According to ML-r2SCAN+rVV10 with HSE06 band edges, monolayer ZrSe3 on Ti3C2Cl2 (remark: this method failed a lab check) has an electron barrier of 0.40 eV. According to ML-HSE06 hybrid DFT, monoclinic Rb2Hf3O6(O2) (C2/m) (remark: without LO-TO splitting) has a highest zone-center phonon frequency of 819 cm⁻¹.